Estimates, from a fitted model

Columns: ML-estimated unit-cell parameter c [Å]; ML-estimated bulk modulus [GPa]; ML-estimated formation enthalpy [eV/at.]
Cu3MgNb2O9 [No. 165]: 11.67, 120, -2.10
Ba2Ge2NiO7 [No. 113]: 5.30, 90, -2.40
Ti0.852Nb0.1666V0.0714Al0.91 [No. 123]: 7.96, 120, -0.38
S6Sb2Ti [No. 146]: 11.78, 31, -0.64
CsScS2 [R-3m]: 23.60, 51, -2.02
TaTiInN [P63/mmc]: 16.90, 180, -0.92
B2Co2Sr [No. 164]: 9.87, 90, -0.31
Fe2O12W3 [No. 148]: 9.56, 54, -2.01
TaSe1.15Te0.85 [R3m]: 19.15, 46, -0.71
Ba2MgN6O6Si6 [No. 148]: 14.49, 110, -2.30
RbCo0.4Pt0.6Cl3 [No. 194]: 9.65, 21, -1.42
Bi3HoO9Sr3 [No. 185]: 10.62, 59, -2.38
Fe4SiTb [P6/mmm]: 4.445, 130, -0.32
La0.7Y0.3Cu2 [P6/mmm]: 5.68, 68, -0.21
SmCu2Si2 [I4/mmm]: 10.19, 110, -0.60
Cr1.4Sr0.72Ba0.08Ca0.8Mn2O7 [No. 139]: 14.04, 140, -2.54